K/F-terminated diamond(111) metal-semiconductor junction by ML-r²SCAN -> interface energy -5.40 J/m²
tetragonal Cu₂CdSiTe₄(001) on hexagonal MoSe₂(0001) by ML-r2SCAN+rVV10 (remark: this method failed a lab check) -> work of separation 0.34 J/m²
intermetallic LiCaPd (P4/nmm, tetragonal) by ML-r²SCAN -> estimated band gap 0.00 eV
intermetallic V₆Cu₇Sn(001) surface (Pmmm, orthorhombic) by ML-RPBE -> adsorption energy of O by RPBE 0.66 eV
monolayer SnSe on TiTe2 by ML-r2SCAN+rVV10 -> unrelaxed work of separation 0.36 J/m²
RbMoAsO₆ (P4₂/mmc, tetragonal), temperature: 300 by ML-r²SCAN -> mean lattice thermal conductivity with one isotope of each element at 300 K by the Boltzmann equation in r2SCAN 3.14 W/(m K)
Sc2Ta3Ti3C8 (Pm-3m), (210) surface by ML-RPBE -> adsorption energy of CO by RPBE -1.46 eV
SrSc₂(SbO₄)₂(010) surface (P-1, triclinic), from the bulk band edges by ML-HSE06 -> ionization potential 5.99 eV
Na₄CoPtTe₄ (sodium cobalt platinum telluride) (Pmc2₁, orthorhombic) by ML-r2SCAN+rVV10 -> estimated band gap 0.37 eV
Ba₆PdP₂N (P2₁/c, monoclinic) by ML-r2SCAN+rVV10 -> energy of formation -0.87 eV per atom
NdCuS₃ (neodymium copper sulfide) (P2₁, monoclinic), V_Cu (q = 0) defect, in the copper-rich limit by ML-r²SCAN -> defect formation energy 0.89 eV
BaSi4O9 (P321), F on O's site, in the growth that favours it most by ML-r2SCAN with HSE06 band edges (remark: further charges may be stable) -> formation energy with Fermi level in mid gap 0.42 eV
Zn₈Te₇S (F-43m, cubic), Sᵢ defect, at the chemical potential limit most favorable to the defect by ML-r2SCAN+rVV10 with HSE06 band edges (remark: further charges may be stable) -> formation energy with Fermi level in mid gap 1.85 eV
amorphous 58.9SiO₂–15.3P₂O₅–18.4TiO₂–7.4B₂O₃ (mol%) by ML-r²SCAN (remark: a learned potential made the glass) -> static dielectric constant 5.24
BaLu₂CoO₅ (barium lutetium cobalt oxide) (Pnma, orthorhombic), (101) slab, from the bulk band edges by ML-r2SCAN+U -> ionization potential 4.04 eV
BaScNi2P2 (I-4m2) by ML-r²SCAN -> plasma frequency 2.91 eV